barite-type europium(II) sulfate; ML-r2SCAN (remark: without LO-TO splitting); top zone-centre optical mode 1207 cm^-1
HgAg2SiTe2O2 (C2); ML-r²SCAN+rVV10 (remark: without LO-TO splitting); top zone-centre optical mode 900 cm^-1
Ti2Hf2Ce3Se6O8 (P1); ML-r2SCAN (remark: without LO-TO splitting); top zone-centre optical mode 683 cm^-1
Ga5O8H (P63mc); ML-r2SCAN (remark: without LO-TO splitting); top zone-centre optical mode 3203 cm^-1
KBaNbO4·8H2O (I41md); ML-r2SCAN (remark: without LO-TO splitting); top zone-centre optical mode 3688 cm^-1
ZrLaSbO6 (P-31c); ML-r2SCAN (remark: without LO-TO splitting); top zone-centre optical mode 688 cm^-1
NiFe2(P2O7)2 (P-1); ML-r²SCAN+U (remark: without LO-TO splitting); top zone-centre optical mode 1241 cm^-1
TiFeTeO6 (P-31c); ML-r2SCAN (remark: without LO-TO splitting); top zone-centre optical mode 708 cm^-1